Approximate values from a learned model (not simulated directly)

[ML-PBE0] LiVO3 (R3c) (remark: without LO-TO splitting): top optical phonon = 952 cm-1
[ML-r²SCAN+rVV10] ordered BaTe0.25Se0.5S0.25 (P-4m2) (remark: without LO-TO splitting): top optical phonon = 172 cm-1
[ML-HSE06 hybrid DFT] Ba3Bi2(PO4)4 (C2/c) (remark: without LO-TO splitting): top optical phonon = 1174 cm-1
[ML-r²SCAN+rVV10] cesium sodium palladium arsenide (CsNaPdAs2) (Cmcm) (remark: without LO-TO splitting): top optical phonon = 285 cm-1
[ML-r²SCANh] BaSb2O6 (Pbam) (remark: without LO-TO splitting): top optical phonon = 783 cm-1
[ML-r²SCAN+rVV10] Tl5Te2I (I4/mcm) (remark: without LO-TO splitting): top optical phonon = 113 cm-1
[ML-r²SCAN+U] gallium titanium indium oxide (GaTiInO6) (P42nm) (remark: without LO-TO splitting): top optical phonon = 820 cm-1
[ML-r2SCAN meta-GGA] yttrium orthoniobate (P21212) (remark: without LO-TO splitting): top optical phonon = 830 cm-1
[ML-r²SCAN+rVV10] InClF2 (P3221) (remark: without LO-TO splitting): top optical phonon = 519 cm-1
[ML-r2SCAN meta-GGA] CaP2O6 (P21/c) (remark: without LO-TO splitting): top optical phonon = 1300 cm-1
[ML-r²SCAN+rVV10] CeCrH7S3N2Cl9 (C2/c) (remark: without LO-TO splitting): top optical phonon = 3393 cm-1
[ML-r²SCAN+U] scandium aluminum vanadium oxide (Sc2AlV3O8) (R-3) (remark: without LO-TO splitting): top optical phonon = 680 cm-1
[ML-r2SCAN meta-GGA] Ag(BF4)3 (R3c) (remark: without LO-TO splitting): top optical phonon = 1200 cm-1
[ML-r²SCAN+U] AgNi(SO4)F (R3m) (remark: without LO-TO splitting): top optical phonon = 1157 cm-1
[ML-r2SCAN meta-GGA] ordered Ba1.5Ca0.5TiO4 (P-3m1) (remark: without LO-TO splitting): top optical phonon = 852 cm-1
[ML-r²SCAN+rVV10] C5H4AgN2O6Re (P21/c) (remark: without LO-TO splitting): top optical phonon = 3421 cm-1
[ML-r2SCAN meta-GGA] AgAsOSe (P21) (remark: without LO-TO splitting): top optical phonon = 673 cm-1
[ML-r2SCAN meta-GGA] silver titanyl phosphate (P21/c) (remark: without LO-TO splitting): top optical phonon = 1115 cm-1
[ML-r2SCAN meta-GGA] magnesium zinc antimonide (Mg2ZnSb2) (P3m1) (remark: without LO-TO splitting): top optical phonon = 249 cm-1
[ML-r²SCAN+rVV10] Ba2ZrTe4 (P21/m) (remark: without LO-TO splitting): top optical phonon = 234 cm-1
[ML-r2SCAN meta-GGA] zinc indium sulfide (Zn3In2S6) (R3) (remark: without LO-TO splitting): top optical phonon = 351 cm-1
[ML-r²SCAN+rVV10] rubidium cadmium indium selenide (RbCdInSe3) (C2/c) (remark: without LO-TO splitting): top optical phonon = 236 cm-1
[ML-r²SCAN+U] Y4Ga2Fe2SiO14 (P2) (remark: without LO-TO splitting): top optical phonon = 862 cm-1
[ML-r2SCAN meta-GGA] thallium palladium fluoride (Tl2PdF6) (Fm-3m) (remark: without LO-TO splitting): top optical phonon = 579 cm-1
[ML-HSE06 hybrid DFT] Ti7SiO16 (Pc) (remark: without LO-TO splitting): top optical phonon = 926 cm-1
[ML-r2SCAN meta-GGA] Pt4Zn intermetallic (I4/m) (remark: without LO-TO splitting): top optical phonon = 201 cm-1
[ML-r²SCAN+rVV10] ordered Sn0.5Ge0.5Te0.5Se0.5 (Pmn21) (remark: without LO-TO splitting): top optical phonon = 184 cm-1
[ML-r2SCAN meta-GGA] Mg4Cd3Si4Ag2Sb2P16 (C2) (remark: without LO-TO splitting): top optical phonon = 501 cm-1
[ML-r2SCAN meta-GGA] calcium metatantalate (C2/m) (remark: without LO-TO splitting): top optical phonon = 848 cm-1
[ML-r²SCAN+rVV10] C28H28Br2N2O12 (P-1) (remark: without LO-TO splitting): top optical phonon = 3277 cm-1
[ML-r2SCAN meta-GGA] SrCaO4 (C2/c) (remark: without LO-TO splitting): top optical phonon = 903 cm-1
[ML-r²SCAN+rVV10] C9H9Br2CuIr2 (P-1) (remark: without LO-TO splitting): top optical phonon = 3191 cm-1